Within ML-r2SCAN+rVV10, glassy ZnO₀.₆₀₉N₀.₂₆₁ (remark: a learned potential made the glass) is found to have a mass per unit volume of 5.4 g/cc.

Within ML-DFT-HSE06, Ho5In4Ge3Ir3 (space group P-3m1) (remark: 4f levels left out) is found to have a predicted band gap Eg of 0.0 eV.

Within ML-DFT-r2SCAN, Na₃LuSb₂ (space group P3̄m1, No. 164) is found to have a direction-averaged phonon thermal conductivity of the isotopically pure crystal at room temperature from the Boltzmann transport equation with r2SCAN of 1.3 W/m-K.

Within ML-HSE06 + spin-orbit coupling, the InAs₁₋ₓPₓ (x = 0.875)/InₓGa₁₋ₓAs (x = 0.75) interface grown on InAs₀.₅₆₂₅P₀.₄₃₇₅(001) (remark: this method failed a lab check) is found to have a valence band offset of InAs₀.₁₂₅P₀.₈₇₅ with respect to In₀.₇₅Ga₀.₂₅As of -0.3 eV.

Within an ML model of a dielectric-dependent hybrid + spin-orbit coupling, AgTaO3/SrTiO3 on PbGeO3(001) (remark: this method failed a lab check) is found to have a valence band offset of AgTaO₃ with respect to SrTiO₃ of 0.4 eV.

Pd at infinite dilution in In (space group I4/mmm, No. 139) was studied in ML-DFT-r2SCAN, where its solution energy relative to the elemental solute equals -0.5 eV.

In0.25Al0.75As/Al0.5625Ga0.4375As0.5Sb0.5 on GaAs(110) was studied in ML-HSE06 + spin-orbit coupling (remark: this method failed a lab check), where its conduction band offset of Al₀.₅₆₂₅Ga₀.₄₃₇₅As₀.₅Sb₀.₅ with respect to In₀.₂₅Al₀.₇₅As equals 0.0 eV.

Within ML-DFT-r2SCAN, a neutral vacant nitrogen site in Ti₄N₃ (space group Pm3̄m, No. 221) (N-rich limit) is found to have a defect formation energy of 3.3 eV.